# Estimates from a network trained on simulations for materials that may not exist (not first-principles results)

Crystal	Method	Ideal work of separation (unrelaxed) [J/m2]
monolayer MoSSe (S side down) on Al(111)	ML-r2SCAN+rVV10	0.47
monolayer GeS on NbN(100)	ML-r2SCAN+rVV10	1.68